## Sc2Nb3Sb5 in Cmce, #64
ML-r²SCAN results
states at Fermi level with spin-orbit coupling: 0.36 per eV per atom

## Zr2AgSi in R3m
ML-r²SCAN results
states at Fermi level with spin-orbit coupling: 0.7 per eV per atom

## La4AlS3 in Cm, #8
ML-r²SCAN+rVV10 results
states at Fermi level with spin-orbit coupling: 0.49 per eV per atom

## La24NbGa6Sb5 in R3m
ML-r²SCAN results
states at Fermi level with spin-orbit coupling: 0.8 per eV per atom

## Nb3SbS6 in P-62m
ML-r²SCAN+rVV10 results
states at Fermi level with spin-orbit coupling: 0.26 per eV per atom

## Ni3PdPt3 in R-3, #148
ML-r²SCAN results
states at Fermi level with spin-orbit coupling: 1.0 per eV per atom

## Ca8Zr2Ag2SnPt2 in F-43m, #216
ML-r²SCAN results
states at Fermi level with spin-orbit coupling: 0.56 per eV per atom

## Sr2MnIr4Ge3 in P-4m2, #115
ML-r²SCAN results
states at Fermi level with spin-orbit coupling: 0.35 per eV per atom